Machine-learning estimates, not calculations

* wurtzite AlN, gallium at the nitrogen position adjacent to sodium at the aluminum position: ML-hybrid DFT (HSE06) binding energy (positive if they attract) (Fermi level at the conduction band's bottom) -1.57 eV
* 2H-WS2, rhenium at the tungsten position adjacent to silicon at the tungsten position: ML-hybrid DFT (HSE06) binding energy (positive if they attract) (Re_W(+1) + Si_W(-1) → Re_W–Si_W(0)) 0.46 eV
* 2H-WSe2 in P63/mmc, Mg on W's site next to a vacancy of Se: surrogate hybrid DFT (HSE06) binding energy (positive if they attract) (Mg_W(0) + v_Se(0) → Mg_W–v_Se(0)) 1.43 eV
* cubic Sc2O3, zirconium at the scandium position adjacent to a cobalt interstitial defect: ML-predicted hybrid DFT (HSE06) binding energy (positive if they attract) (Fermi level at the conduction band's bottom) 0.42 eV
* h-BN in P63/mmc, Al on B's site next to Na on B's site: ML-estimated hybrid DFT (HSE06) (remark: shallow levels aren't counted) transition level below conduction band (-1/-2) 2.6 eV
* zinc-blende GaAs in F-43m, Ta on Ga's site next to Te on As's site: estimated hybrid DFT (HSE06) (remark: shallow levels aren't counted) transition level above valence band (+3/+2) 0.13 eV
* cubic BAs in F-43m, S on As's site next to Ta on B's site: surrogate hybrid DFT (HSE06) binding energy (positive if they attract) (between neutral defects) 1.24 eV
* 4H-SiC in P63mc, Ag on C's site next to Sn on C's site: surrogate hybrid DFT (HSE06) binding energy (positive if they attract) (Fermi level at the valence band's top) 0.13 eV
* HfO2 in Pca21, La on Hf's site next to interstitial Ni: ML-hybrid DFT (HSE06) binding energy (positive if they attract) (La_Hf(-1) + Ni_i(+1) → La_Hf–Ni_i(0)) 0.44 eV
* bixbyite In2O3, gallium at the oxygen position adjacent to germanium at the indium position: ML-predicted hybrid DFT (HSE06) binding energy (positive if they attract) (Ga_O(+5) + Ge_In(+1) → Ga_O–Ge_In(+6)) -0.95 eV
* monoclinic ZrO2 in P21/c, #14, beryllium at the zirconium position adjacent to carbon at the zirconium position: ML-predicted hybrid DFT (HSE06) binding energy (positive if they attract) (Fermi level at mid-gap) 0.84 eV
* alpha-SnO in P4/nmm, La on Sn's site next to Y on Sn's site: ML-predicted hybrid DFT (HSE06) binding energy (positive if they attract) (La_Sn(+1) + Y_Sn(+1) → La_Sn–Y_Sn(+2)) -0.15 eV
* zinc blende AlAs in F-43m, #216, hafnium at the aluminum position adjacent to selenium at the arsenic position: estimated hybrid DFT (HSE06) (remark: shallow levels aren't counted) transition level below conduction band (+1/0) 0.25 eV
* Si-I, chromium interstitial defect adjacent to a nitrogen interstitial defect: ML-estimated hybrid DFT (HSE06) binding energy (positive if they attract) (Cr_i(+1) + N_i(0) → Cr_i–N_i(+1)) 1.46 eV
* ceria (CeO2) in Fm-3m, Se on O's site next to interstitial Cr: ML-predicted hybrid DFT (HSE06) binding energy (positive if they attract) (Fermi level at mid-gap) 0.43 eV
* rhombohedral AlLaO3 in R-3c, #167, magnesium at the lanthanum position adjacent to manganese at the lanthanum position: surrogate hybrid DFT (HSE06) binding energy (positive if they attract) (Mg_La(-1) + Mn_La(-1) → Mg_La–Mn_La(-2)) 0.01 eV